Machine-learning estimates, not calculations

| Formula | Method | Work of separation W_sep [J m⁻²] |
|---|---|---|
| Fm-3m Xe (100) with a P-4m2 HgCdTe2 (001) [zincblende (100)] overlayer | ML-estimated r2SCAN+rVV10 | 0.15 |
| P4/mmm CoPt(001) on Pm-3m PdCu3(111) | ML-estimated r2SCAN+rVV10 | 3.59 |
| Pnma Ru2Si (100) with a Fd-3m YPt2 (100) overlayer | ML-estimated r2SCAN+rVV10 | 4.05 |
| Fm-3m Co (110) with a Fm-3m La (111) overlayer | ML-estimated r2SCAN+rVV10 | 3.74 |